Estimated by a model fitted to DFT

ML-HSE06 run on monoclinic hafnia, Si incorporated on the Hf sublattice paired with Te incorporated on the O sublattice (Si_Hf–Te_O) finished: binding energy (positive if they attract) (between neutral defects) = 2.26 eV